Machine-learning estimates, not calculations

An As atom occupying an O site next to Sr replacing a Hf atom in monoclinic HfO2 was studied in ML-HSE06, where its binding energy (positive if they attract) (Fermi level at the conduction band's bottom) equals -0.32 eV.
The first-neighbour pair formed by a single Ga atom replacing Si and a single Be atom replacing C in 4H-SiC in P63mc was studied in ML-predicted HSE06, where its equilibrium binding energy at the valence band's top equals 1.45 eV.
A nearest-neighbor pair of an extra, interstitial Fe atom and Zn substituting for Ga in alpha-GaN was studied in ML-HSE06, where its binding energy (positive if they attract) (Fermi level at the valence band's top) equals 1.43 eV.
Interstitial Fe next to interstitial Si in diamond cubic Si in Fd-3m was studied in ML-HSE06, where its binding energy at E_F = the conduction band's bottom equals 1.55 eV.